{"formula": "C12H10MnN2O6", "sg": "C2/c, no. 15", "xc": "ML-r2SCAN+rVV10", "effective mass of electrons [m_0]": 6.0}
{"formula": "HfSiO4 with a crystalline IrGa overlayer", "xc": "ML-DFT-r2SCAN", "remark": "a learned potential made the glass", "ideal work of separation with unrelaxed surfaces [J m-2]": 0.83}
{"formula": "CsKGeSe3", "sg": "C2/m, no. 12", "xc": "ML-r2SCAN+rVV10", "formation energy from the elements [eV atom⁻¹]": -1.04}
{"formula": "Li6Cu4Be5ZrSr4S20", "sg": "I-4, no. 82", "xc": "ML-DFT-HSE06", "estimated energy gap [eV]": 0.41}
{"formula": "amorphous germanium-arsenic-selenium-sulfur (25 at.% Ge, 34 at.% As, 17 at.% Se and 24 at.% S)", "xc": "ML-r2SCAN+D3", "remark": "a learned potential made the glass", "E_form [eV atom⁻¹]": -0.07}
{"formula": "Cr(110) (Im-3m) deposited on Sr3SiO(010) (Pnma)", "xc": "ML-r2SCAN+rVV10", "remark": "this method failed a lab check", "ideal work of separation [J m-2]": 1.63}
{"formula": "RuAl(110) (Pm-3m) on top of BiFeO3(11-20) (R3c)", "xc": "ML-r2SCAN+rVV10 with HSE06 band edges", "remark": "this method failed a lab check", "Schottky barrier height for electrons [eV]": 1.24}
{"formula": "Zn(10-10)–1L-GaS interface", "xc": "ML-r2SCAN+rVV10", "work of separation without relaxation [J m-2]": 0.31}
{"formula": "amorphous germanium-selenium-sulfur (46 at.% Ge, 5 at.% Se and 49 at.% S)", "xc": "ML-r2SCAN+rVV10", "remark": "a learned potential made the glass", "E_form [eV atom⁻¹]": -0.18}
{"formula": "Mg12Ga9Ag2Au", "sg": "P63/mmc", "xc": "ML-DFT-r2SCAN", "room-temperature resistivity [micro-ohm cm]": 24.8}
{"formula": "InP", "sg": "F-43m, no. 216", "case": "substitutional cadmium on the indium site", "xc": "ML-DD-RSH-CAM", "remark": "further charges may be stable", "(0/−1) defect level above the top of the valence band [eV]": 0.04}
{"formula": "V3Co7Ga6", "sg": "P-4m2, no. 115", "xc": "ML-DFT-r2SCAN", "modulus of elasticity in shear [GPa]": 90}